Estimates for ideal, clean interfaces

ML-estimated r2SCAN+rVV10 run on rhombohedral NiS(11-20)/orthorhombic PtGe(001) finished: work of separation per unit area = 1.51 J m-2
ML-estimated r2SCAN+rVV10 run on P63/mcm Y5Ge3(0001) on Pnma ThS2(001) (remark: this method failed a lab check: work of separation) finished: work of separation per unit area = 1.98 J m-2
ML-estimated r2SCAN+rVV10 run on cubic NbIr3(110)/cubic Co2MnSn(100) finished: work of separation per unit area = 5.16 J m-2
ML-estimated r2SCAN+rVV10 run on tetragonal CuInSe2(101)/rhombohedral RbYS2(0001) finished: work of separation per unit area = 0.27 J m-2